All results below come from a machine-learned surrogate that estimates what the named method would give; none is a calculation or measurement. Some random noise has been added.

Q: What is the ML-estimated HSE pair binding energy (positive means attraction) for neutral pair from neutral constituents for the silver–arsenic complex (Ag_i–As_N) in alpha-gallium(III) nitride? A: 0.70 eV.
For a system consisting of diamond cubic Si (Fd-3m) containing an interstitial sulfur atom attached to a dopant-vacancy complex of composition AsV, the ML-estimated HSE trapping energy (energy released when the neutral cluster binds one more neutral interstitial) is 5.0 eV.
We report the ML-estimated HSE binding energy of the complex (isolated defects minus complex) for neutral defects for the complex formed by substitutional vanadium on the Si site and substitutional Na on the Ge site in zinc-blende SiGe (chemically ordered alloy) as about 2.8 eV.
Property: bulk-to-interface transfer energy (dopant energy at the best interface site minus that in the semiconductor); system: the lithium interstitial placed at the Pt-on-Ge(111) interface (remark: an idealized interface); ML-estimated r²SCAN value: -1.2 eV.
Turning to an overlayer of Al(001) on cubic perovskite-structured SrVO3(110) with zirconium impurities at 1.2e15 cm⁻² at the buried interface (remark: not checked against measurements), the ML-estimated r²SCAN film-substrate work of separation (including relaxation, with the impurity remaining on the surface where it is more stable) amounts to 2.4 J/m^2.
System: a Sc atom occupying a Cu lattice site complexed with interstitial H (Sc$_{Cu}$–H$_{i}$) in Cu2 O1 (Pn-3m, #224); functional: ML-estimated HSE; binding energy (positive if they attract) (between neutral defects): 1.41 eV.
For the Li_i defect at the interface of Si(110) with an overlayer of Sc3RuC4 (remark: an idealized interface), the ML-estimated r²SCAN bulk-to-interface segregation energy is -1.25 eV.
The ML-estimated HSE value of the interstitial-to-cluster binding energy for an extra aluminum atom between lattice sites trapped by a single C4V defect in Ge (remark: all defects neutral) is 5.64 eV.
The binding energy (energy released when two neutral defects form a neutral pair) for a pair of adjacent defects in MoTe2 monolayer comprising calcium at a site normally held by Te and a single molybdenum adatom, according to ML-estimated HSE, is 0.91 eV.
In the ML-estimated r²SCAN+rVV10 description of Au(001) on B-terminated aluminium diboride-structured NbB2(0001) with 4.0e14 hydrogen atoms per square centimetre between them (remark: this method has passed no lab check, and failed one on pairs that react), the work of separation after relaxation is 2.12 J/m^2.
In the case of interstitial aluminum at the interface of SiGe(001) with an overlayer of Er (remark: an idealized interface), the best-site segregation energy from ML-estimated r²SCAN is -3.33 eV.
